Surrogate-model predictions

At the ML-estimated r2SCAN level, migration of interstitial helium in Nb in Im-3m (bcc) shows a migration barrier of 0.09 eV.
At the surrogate HSE06 level, Sn atom at an interstitial site, q = +2 in Al2O3 (θ-phase) shows an activation energy for migration of 1.23 eV.
At the estimated HSE06 level, the -1 state of mobile interstitial Ta in BAs (zinc-blende) shows a migration barrier of 2.54 eV.
According to ML-predicted r2SCAN, vacancy-assisted Co on Si sites (with V_Si) in fluorite-type NiSi2 has an energy barrier for diffusion (excluding formation) of 1.79 eV.
At the ML-predicted HSE06 level, interstitial S atoms in charge state +1 in ZnTe (zinc-blende) shows a rate-limiting migration barrier of 0.71 eV.
At the ML-estimated HSE06 level, Au_int in charge state +1 in ZrO2 (monoclinic) shows an activation energy for migration of 2.23 eV.
According to estimated HSE06, interstitially diffusing H in charge state -1 in SiO2 (α-quartz) has a diffusion barrier of 0.72 eV.
According to ML-predicted r2SCAN, diffusing P interstitials [+3] in TiO2 in I41/amd (anatase) has a long-range migration barrier of 1.73 eV.
According to ML-r2SCAN, Ba_C with a neighbouring V_C, q = +2 in 3C-SiC has a kinetic barrier to long-range diffusion of 5.42 eV.
At the ML-r2SCAN level, O in interstitial configuration carrying total charge 0 in MoS2 (bulk 2H) shows a kinetic barrier to long-range diffusion of 1.28 eV.
At the surrogate r2SCAN level, Cr atom at an interstitial site in charge state +3 in SnO (tetragonal) shows a long-range migration barrier of 0.99 eV.
According to ML-predicted r2SCAN, Sb in interstitial configuration in charge state -1 in GeO2 in P3121 (α-quartz) has an energy barrier for diffusion (excluding formation) of 1.12 eV.
At the ML-HSE06 level, vacancy-mediated F diffusion in InGaAs2 in P-4m2 (ordered zinc-blende, on As's site, paired with a vacancy of As, charge +3) shows a migration energy of 2.19 eV.
According to surrogate r2SCAN, I_int with charge +1 in garnet Y3Al5O12 has a long-range migration barrier of 1.12 eV.
At the estimated r2SCAN level, C hopping via vacancies in GaP in F-43m (zinc-blende, on P's site, paired with a vacancy of P, charge 0) shows a long-range migration barrier of 2.75 eV.
According to estimated r2SCAN, substitutional Ti on the Zn sublattice diffusing with a Zn vacancy [0] in ZnS in F-43m (zinc-blende) has a rate-limiting migration barrier of 1.61 eV.
At the ML-predicted r2SCAN level, the interstitial W atom with charge +2 in In2O3 in Ia-3 (bixbyite) shows a migration barrier of 1.82 eV.
At the ML-r2SCAN level, interstitially diffusing Ti, q = +4 in rhombohedral YOF shows a diffusion barrier of 2.02 eV.
According to surrogate HSE06, Ge on interstitial sites [-2] in zinc-blende ZnSe has a rate-limiting migration barrier of 0.92 eV.
At the estimated r2SCAN level, Co in interstitial configuration in charge state 0 in BN in F-43m (zinc-blende) shows a migration energy of 0.81 eV.
At the ML-estimated r2SCAN level, diffusing N interstitials in the 0 charge state in Ga2O3 (β-phase) shows a migration barrier of 1.15 eV.
According to ML-estimated r2SCAN, S migration by the vacancy mechanism in Ta in Im-3m (bcc, on Ta's site, paired with a vacancy of Ta) has a kinetic barrier to long-range diffusion of 1.18 eV.
At the ML-predicted r2SCAN level, migration of interstitial He in Au in Fm-3m (fcc) shows an activation energy for migration of 0.19 eV.
According to estimated HSE06, the +1 state of Al_C–V_C pair in C in Fd-3m (diamond-cubic) has an activation energy for migration of 8.83 eV.